ML-r2SCAN+rVV10 with HSE06 band edges gives tin disulfide (0001) (P3̄m1) covered by potassium tetrachloroplatinate (111) (P4/mmm) a valence band offset of the film with respect to the substrate of 0.8 eV.
ML-r2SCAN+rVV10 with HSE06 band edges gives Ba₂ZnN₂(110) (I4/mmm) covered by sodium chloride (100) (Fm3̄m) a valence band offset of the film with respect to the substrate of -3.6 eV.